ML estimates for possibly hypothetical materials.

We ran ML-r2SCAN meta-GGA on orthorhombic Zn5Rh6B in Immm and found that its plasma frequency is 5.61 eV. We ran ML-r²SCAN+rVV10 on cubic BiCa3Te4 in Pm-3n and found that its plasma frequency is 3.28 eV. We ran ML-r2SCAN meta-GGA on orthorhombic Sn4Pt4Y3 in Immm and found that its plasma frequency is 3.42 eV. When triclinic Pt15Ni5Zn4 in P-1 is calculated with ML-r2SCAN meta-GGA, the plasma frequency is 3.19 eV. We ran ML-r2SCAN meta-GGA on full-Heusler CrRu2Ge and found that its plasma frequency is 1.02 eV. We ran ML-r2SCAN meta-GGA on cubic Ba2Ga3SiNi3Pd in F-43m and found that its plasma frequency is 3.95 eV. When orthorhombic Sc2NiTePb in Cmmm is calculated with ML-r2SCAN meta-GGA, the plasma frequency is 2.83 eV. We ran ML-r2SCAN meta-GGA on trigonal Al8Nb4Sc in P3 and found that its plasma frequency is 2.47 eV.